README: all listed values are machine-learned estimates of what the stated method would give and should not be cited as calculations or measurements. Some random noise has been added.

Applied to a single sodium interstitial at the boundary between Ge(110) and a film of Na (remark: an idealized interface), ML-r2SCAN meta-GGA gives the segregation energy (minimum dopant energy over interface sites minus its energy within the semiconductor) as -0.9 eV.
The ML-HSE06 hybrid DFT number for the binding energy (separated minus paired, all defects neutral) of one nitrogen atom adsorbed on the sheet and a single antimony atom replacing S in adjacent positions in the 1L-MoS2 lattice is 1.77 eV.
The ML-r²SCAN+rVV10 functional places the separation energy per unit area (after relaxation, impurity kept on the side that minimizes the energy) for a layer of Al(111) on a substrate of MgF2(110) (rutile type) with chlorine impurities at 2.5e14 cm⁻² sandwiched between them (remark: this method failed a lab check: a work of adhesion's change between two substrates) at 0.36 J/m².
For interstitial aluminum in the interfacial region of ZrAs/Si(111) (remark: an idealized interface), the ML-r2SCAN meta-GGA interface segregation energy (referenced to the dopant inside the semiconductor, negative if the best interface site attracts it) is -0.2 eV.
Result for an overlayer of Pt(111) on Al2SiO5(101) (andalusite type) with aluminum impurities at 5.3e14 cm⁻² at the buried interface (remark: this method failed a lab check: a work of adhesion's change between two substrates), ML-r²SCAN+rVV10 level, relaxed adhesion energy (work per area to split the interface, minimized over which surface keeps the impurity): 1.6 J/m².
The ML-HSE06 hybrid DFT functional places the binding energy (positive if they attract) (between neutral defects) for Ge on Al's site next to Se on N's site in wurtzite AlN (P63mc) at 0.6 eV.
ML-r2SCAN meta-GGA | zinc on a host lattice site located at the Si(110)/Yb (fcc) boundary (remark: an idealized interface) | segregation energy (best interface site versus semiconductor bulk, negative values favour pile-up) | about -1.6 eV
The ML-r2SCAN meta-GGA number for the relaxed separation work (lower of the values for leaving the impurity on the film or on the substrate) of the interface between Al(111) and LaB6(111) (calcium hexaboride type) containing fluorine at 1/2 monolayer coverage (remark: not checked against measurements) is 0.7 J/m².
For the segregation energy (dopant energy at the best interface site minus that inside the semiconductor) of an interstitial chlorine atom at the SiGe(001) face beneath a layer of Rh2Si (remark: an idealized interface), ML-r2SCAN meta-GGA yields about -2.48 eV.
Next is interstitial zinc at the junction of TaMoN and SiGe(110) (remark: an idealized interface), where ML-r2SCAN meta-GGA puts the segregation energy per dopant atom at about -1.96 eV.
Modelling an interface holding sulfur at a coverage of 0.62 ML between Ir(001) and NaF(001) (rock salt type) (remark: not checked against measurements) with ML-r2SCAN meta-GGA, one finds that the relaxed work of separation (cost per unit area of detaching the film, with the impurity on the more favourable face) is about 0.1 J/m².
With the ML-HSE06 hybrid DFT functional, the binding energy (positive if they attract) (between neutral defects) for a pair made of a Ta interstitial and substitutional F in α-germanium works out to 2.3 eV.
In the case of ZrMo2 on Si(001) with the N_i defect at the interface (remark: an idealized interface), the minimum segregation energy (interface minus semiconductor interior, at the most favourable site) from ML-r2SCAN meta-GGA is -2.6 eV.
Our ML-HSE06 hybrid DFT estimate of the association energy (energy released on pairing) for neutral defects for a defect pair of the manganese interstitial and palladium on the zinc site in zinc-blende ZnSe (F-43m, cubic) is about 1.8 eV.
For a system consisting of the vacancy-centred SeBe2V cluster in diamond cubic Si (Fd-3m) (remark: all defects neutral), the ML-HSE06 hybrid DFT cumulative binding energy is about 6.4 eV.
System: P(Hf)-V(Si) in zircon-type hafnium silicate; functional: ML-HSE06 hybrid DFT; pairing energy for neutral pair from neutral constituents (energy cost of separating the pair): 6.6 eV.
